Machine-learning estimates, not calculations

Q: What does surrogate r2SCAN+rVV10 give for Ce(111)/Ta-terminated ε-TaN-type TaN(0001) (remark: this method has passed no lab check, and failed one on pairs that react)?
A: The W_sep is 3.99 J m-2.

Task: estimate the surrogate r2SCAN+rVV10 result for Pm-3m ZrRu(100)/I4/mmm La2O2Te(101) (remark: this method failed a lab check: work of separation).
Answer: W_sep 1.54 J m-2

Q: What does surrogate r2SCAN+rVV10 give for Fd-3m MgSc2S4(110) on Fd-3m La2Zr2O7(110)?
A: The W_sep is 0.88 J m-2.

Task: estimate the surrogate r2SCAN+rVV10 result for TiAl(101)/V2C(111) (remark: this method has passed no lab check, and failed one on pairs that react).
Answer: W_sep 3.58 J m-2

Q: What does surrogate r2SCAN+rVV10 give for Fm-3m Ag(110) on Pnma Rb2ZnCl4(001) (remark: this method failed a lab check: work of separation)?
A: The W_sep is 0.36 J m-2.

Task: estimate the surrogate r2SCAN+rVV10 result for P-6m2 MoC(11-20)/Cc Cu2GeS3(010) (remark: this method failed a lab check: work of separation).
Answer: W_sep 2.69 J m-2

Q: What does surrogate r2SCAN+rVV10 give for P2/c ScTaO4(110)/Fm-3m CaF2(111)?
A: The W_sep is 0.92 J m-2.

Q: What does surrogate r2SCAN+rVV10 give for F-43m CdSe(110)/Pnnm CaCl2(110)?
A: The W_sep is 0.32 J m-2.

Task: estimate the surrogate r2SCAN+rVV10 result for P-42_1m BaTe3(001)/Ibam SiS2(010).
Answer: W_sep 0.16 J m-2

Task: estimate the surrogate r2SCAN+rVV10 result for F-43m BAs(111)B/F-43m ZnTe(110).
Answer: W_sep 0.6 J m-2

Q: What does surrogate r2SCAN+rVV10 give for Pnma TiSi(210) on R-3m UO2F2(0001) (remark: this method failed a lab check: work of separation)?
A: The W_sep is 1 J m-2.

Task: estimate the surrogate r2SCAN+rVV10 result for Pm-3m Ni3Si(110) on P-3m1 SrMg2Bi2(0001) (remark: this method failed a lab check: work of separation).
Answer: W_sep 2.26 J m-2

Q: What does surrogate r2SCAN+rVV10 give for Fm-3m Al(100)/F-43m ScAuSn(100) (remark: this method failed a lab check: work of separation)?
A: The W_sep is 2.12 J m-2.

Task: estimate the surrogate r2SCAN+rVV10 result for I4/mcm CuAl2(110) on I4/mcm TiSb2(110).
Answer: W_sep 1.84 J m-2

Task: estimate the surrogate r2SCAN+rVV10 result for La(001)/O-terminated PdCoO2(0001) (remark: this method has passed no lab check, and failed one on pairs that react).
Answer: W_sep 5.23 J m-2

Task: estimate the surrogate r2SCAN+rVV10 result for P-6m2 TaN(10-10)/I4/mmm Ba2PbO4(001) (remark: this method failed a lab check: work of separation).
Answer: W_sep 1.22 J m-2